Approximate values from a learned model (not calculations):

formula  functional  electron barrier height [eV]
Ir(111) on AlPO4(10−12) (berlinite structure)  ML-r2SCAN+rVV10 with HSE06 band edges  3.35
Sb₂O₃(100)/Rh(111) interface  ML-r2SCAN+rVV10 with HSE06 band edges  1.46
LaPO₄(010)/CuAu(101) interface  ML-r2SCAN+rVV10 with HSE06 band edges  3.97
Pb-terminated PbTiO₃(100)/Al(111) interface  ML-r2SCAN+rVV10 with HSE06 band edges  0.82
Si₂N₂O(110)/Ni(001) interface  ML-r2SCAN+rVV10 with HSE06 band edges  4.16
Nb(110) on BiOCl(001) (matlockite structure)  ML-r2SCAN+rVV10 with HSE06 band edges  -0.09
Sb(0001) on MgSiN2(100) (β-NaFeO2 structure)  ML-r2SCAN+rVV10 with HSE06 band edges  3.13
YF₃(111)/RuAl(110) interface  ML-r2SCAN+rVV10 with HSE06 band edges  3.97
LiCl(001)/Ag(111) interface  ML-r2SCAN+rVV10 with HSE06 band edges  3.91
YF₃(111)/Pt(001) interface  ML-r2SCAN+rVV10 with HSE06 band edges  5.18
YTaO₄(010)/Au(001) interface  ML-r2SCAN+rVV10 with HSE06 band edges  1.76
TiN(001) on HfGeO4(001) (scheelite structure)  ML-r2SCAN+rVV10 with HSE06 band edges  1.32
YOF(0001)/Zn(0001) interface  ML-r2SCAN+rVV10 with HSE06 band edges  2.88
CaF₂(110)/Pt₃Sn(111) interface  ML-r2SCAN+rVV10 with HSE06 band edges  4.92
BaF₂(110)/Ir(001) interface  ML-r2SCAN+rVV10 with HSE06 band edges  4.33
Bi(0001) on Hf-ended SrHfO3(101) (orthorhombic perovskite structure)  ML-r2SCAN+rVV10 with HSE06 band edges  3.20